compound  symmetry  method  bulk modulus K [GPa]
niobium cobalt phosphide Nb₅Co₄P₄  I4/m  ML-PBEsol  252
BaCuBiS3  Cmcm  ML-r2SCAN+rVV10  57
AlTeS₂  P1̄  ML-r²SCAN  20.0
Ba4Y4InGe3Pb4  Amm2  ML-r²SCAN  42.4
intermetallic LiNi₈Ga₂  Immm  ML-r²SCAN  171
intermetallic PdNiBi  F4̄3m  ML-r²SCAN  119
Ba3Au4  Immm  ML-r²SCAN  38.2
rubidium iridium oxide Rb₄IrO₄  C2/m  ML-r²SCAN  32.7
intermetallic Y₄Ni₅  P6₃/mmc  ML-r²SCAN  89
Ru₂TbCP  Cmcm  ML-r²SCAN  205
LuBTeSe  P3m1  ML-r2SCAN+rVV10  41.5
barium lanthanum fluoride Ba₂LaF₈  I4/mmm  ML-r²SCAN  64
SrCu2InAs  I4mm  ML-r²SCAN  68
Sn₅Fe₁₀Ca₆Ba₉O₄₅  Pmc2₁  ML-r2SCAN+U  139
SrSnSb2  I4/mcm  ML-r2SCAN+rVV10  38.5
intermetallic Re₂RuIr  P6̄m2  ML-r²SCAN  366
intermetallic CaPt₈Al₄  I4/mmm  ML-r²SCAN  180
B4AsP3  I-42m  ML-r2SCAN+rVV10  167
intermetallic Mg₃Au₄Hf  P4/mmm  ML-r²SCAN  106
lanthanum mercury indium telluride LaHgInTe₄  I4̄  ML-r2SCAN+rVV10  32.3
In₈Sr₂₁TeSe₂S₃₀  P1  ML-r2SCAN+rVV10  44.1
intermetallic Ir₂PdGa₃  P4/mmm  ML-r²SCAN  210
europium zinc gallium carbide EuZn₇GaC₁₅  Cm  ML-r2SCAN+rVV10  103
Hf3VNbN5  Cm  ML-PBEsol  279